Values estimated by a neural network for materials that may not exist (not simulated directly):

The point defect Al_{Zn} in ZnMg5O6 [C2/m, no. 12] was studied in ML-r²SCAN with HSE06 band edges (remark: further charges may be stable), where its (+/0) thermodynamic transition level above the valence band edge equals 5.51 eV. Within ML-r²SCAN+rVV10 with HSE06 band edges, the point defect F_{Se} in Sc2TeSe2 [Immm, no. 71] (remark: further charges may be stable) is found to have a (+/0) thermodynamic transition level above the valence band edge of 1.33 eV. The point defect Mg_{Cu} in GaBeCuSe3 [Cm, no. 8] was studied in ML-HSE (remark: further charges may be stable), where its (+/0) thermodynamic transition level above the valence band edge equals 1.73 eV. The point defect Dy_{La} in LaPS4 [I4_1/acd, no. 142] was studied in ML-r²SCAN+rVV10 with HSE06 band edges (remark: further charges may be stable; 4f levels left out), where its (+/0) thermodynamic transition level above the valence band edge equals 0.30 eV. The point defect S_{Sb} in InMgSbS [R3m, no. 160] was studied in ML-r²SCAN+rVV10 with HSE06 band edges (remark: further charges may be stable), where its (+/0) thermodynamic transition level above the valence band edge equals 0.62 eV. Within ML-HSE, the point defect V_{O} in zinc monoxide [Fm-3m, no. 225] (remark: further charges may be stable) is found to have a (+/0) thermodynamic transition level above the valence band edge of 2.19 eV. Within ML-HSE, the point defect Cl_{S} in Cr2MnK2S6 [C2/m, no. 12] (remark: further charges may be stable) is found to have a (+/0) thermodynamic transition level above the valence band edge of 1.05 eV. The point defect Ga_{Zn} in ordered ZnTe0.5Se0.5 [Cm, no. 8] was studied in ML-r²SCAN+rVV10 with HSE06 band edges (remark: further charges may be stable), where its (+/0) thermodynamic transition level above the valence band edge equals 1.96 eV. Within ML-HSE, the point defect F_{Se} in In3AsSe3 [Cm, no. 8] (remark: further charges may be stable) is found to have a (+/0) thermodynamic transition level above the valence band edge of 0.87 eV. Within ML-r²SCAN with HSE06 band edges, F on S's site in NiS [P42/mmc] (remark: further charges may be stable) is found to have a (+/0) thermodynamic transition level above the valence band edge of 1.12 eV. Within ML-HSE, the point defect As_{Te} in dibismuth tritelluride [C2/m, no. 12] (remark: further charges may be stable) is found to have a (+/0) thermodynamic transition level above the valence band edge of 0.24 eV. Within ML-HSE, the point defect V_{O} in Al11AgO17 [Ama2, no. 40] (remark: further charges may be stable) is found to have a (+/0) thermodynamic transition level above the valence band edge of 2.34 eV.